Estimates for ideal, clean interfaces

According to ML-estimated r2SCAN+rVV10, Os (10-10) (P6_3/mmc) grown on ZrGe2 (021) (Cmcm) has a work of separation of 3.96 J/m².
According to ML-estimated r2SCAN+rVV10, HgI2 (001) (P4_2/nmc) grown on ScAlCO (01-12) (R-3m) has a work of separation of 0.46 J/m².
At the ML-estimated r2SCAN+rVV10 level, RuSe2 (100) (Pa-3) grown on CdSnP2 (100) (I-42d) shows a work of separation of 1.18 J/m².
According to ML-estimated r2SCAN+rVV10, I4/mmm MoSi2(101) on P6/mmm HfB2(10-11) has a work of separation of 4.66 J/m².
At the ML-estimated r2SCAN+rVV10 level, Zr (0001) (P6_3/mmc) grown on LaSn3 (110) (Pm-3m) shows a work of separation of 2.68 J/m².
At the ML-estimated r2SCAN+rVV10 level, CsCuO (110) (Cmcm) grown on InN (10-10) (P6_3mc) shows a work of separation of 0.73 J/m².
According to ML-estimated r2SCAN+rVV10, ErAs (100) (Fm-3m) grown on Ba3MgNb2O9 (01-11) (P-3m1) (remark: this method failed a lab check: work of separation) has a work of separation of 1.79 J/m².
At the ML-estimated r2SCAN+rVV10 level, Rb2PtCl6 (110) (Fm-3m) grown on SrTiO3 (110) (Pm-3m) shows a work of separation of 0.27 J/m².